# Properties predicted by machine learning for materials that may not exist

ML-DFT (r2SCAN) run on FK (space group P2_1/m) finished: ΔH_f = -2.9 eV atom⁻¹
ML-hybrid DFT (HSE06) run on Sn4Ti (space group I4/m) finished: estimated E_g = 0.0 eV
ML-r²SCAN with HSE06 band edges run on Ti2N on c-BN(001) (remark: this method failed a lab check) finished: E_c − E_F at the interface = 3.5 eV
ML-DFT (r2SCAN) run on amorphous Ta44Si37Nd19 oxide (remark: a learned potential made the glass) finished: E_form = -3.1 eV atom⁻¹
ML-r²SCAN+rVV10 run on F4FrK3O2Ti (space group Cm) finished: bulk modulus B = 39 GPa
ML-hybrid DFT (HSE06) run on Nb3SbS6 (space group P2/m) finished: estimated E_g = 0.0 eV
ML-DFT (r2SCAN) run on VN contact to AlGaSb2(110) finished: specific interfacial energy = 0.8 J m⁻²
an ML model of the study of a defect (r²SCAN+rVV10, against HSE06's band edges) run on Sc2Te3 (space group Fddd), interstitial H (remark: further charges may be stable) finished: E_f(defect) at E_F = (E_V + E_C)/2 for the most favorable chemical potentials = 1.7 eV
ML-r²SCAN+rVV10 run on a-In-Ga-Ge-O (cation ratio In:Ga:Ge = 82:12:6) (remark: a learned potential made the glass) finished: density ρ = 6.6 g/cc
ML-r²SCAN+rVV10 with HSE06 band edges run on tetragonal SnO(001) with an orthorhombic TiGe2(111) overlayer (remark: this method failed a lab check) finished: E_c − E_F at the interface = -0.1 eV
ML-DFT (r2SCAN) run on AgBeCa (space group Pnma) finished: estimated E_g = 0.0 eV
ML-DFT (r2SCAN) run on N2SnZr4 (space group Cmcm), (150) facet finished: surface energy = 1.6 J m⁻²
ML-hybrid DFT (HSE06) run on MgZn4Pt2F14 (space group Pmn21), (110) surface, from the bulk band edges finished: ionization potential (IP) = 7.9 eV
ML-r²SCAN with HSE06 band edges run on ZrAs contact to CdZnTe2(001) (remark: this method failed a lab check) finished: E_c − E_F at the interface = 0.7 eV
ML-r²SCAN+rVV10 run on 1L-GeS/Cu(111) interface finished: work of adhesion W_adh for rigid separation = 1.1 J m⁻²
ML-DFT (r2SCAN) run on YSc3In4 (space group P4/mmm) finished: estimated E_g = 0.0 eV
ML-r²SCAN+U run on B4LaO12Rb3 (space group R32) finished: estimated E_g = 3.4 eV
ML-DFT (r2SCAN) run on W3Cr3Se4 (space group Amm2) finished: ΔH_f = -0.2 eV atom⁻¹
ML-HSE06 + SOC run on InxGa1−xAs (x = 0.1875)/InP heterostructure, pseudomorphic on AlAs0.6875Sb0.3125(001) (remark: this method failed a lab check) finished: valence band offset ΔE_v (positive if lower in the second layer) = 0.5 eV
ML-r²SCAN+rVV10 run on a-(Nb0.62Ta0.38)2O5 (remark: a learned potential made the glass) finished: modulus of elasticity = 73 GPa
ML-DFT (r2SCAN) run on amorphous aluminum lanthanum niobium oxide (La/(Al+La+Nb) = 0.23, Nb/(Al+La+Nb) = 0.23) (remark: a learned potential made the glass) finished: low-frequency dielectric constant = 16
ML-DFT (r2SCAN) run on BaFe4P12 (space group Im-3) finished: ΔH_f = -0.4 eV atom⁻¹
ML-DFT (r2SCAN) run on Ag5Ba3LaS8Sn (space group P-1) finished: high-frequency dielectric constant ε_∞ = 6.7
ML-DFT (r2SCAN) run on Pd (space group Fm-3m), dilute Ir solute finished: heat of solution ΔH_sol from the pure element = 0.5 eV